## NbV2Sb4PO20 (P2, #3)
ML-r2SCAN+rVV10 results
bulk modulus B_0: 83 GPa

## Ho3Al3O (Fd-3m, #227)
ML-r2SCAN results
bulk modulus B_0: 94 GPa

## Sb6Te2Se4O3 (P-4, #81)
ML-r2SCAN+rVV10 results
bulk modulus B_0: 26.8 GPa

## ordered K0.5Na0.5TcS2O8 (P63mc, #186)
ML-r2SCAN results
bulk modulus B_0: 38.2 GPa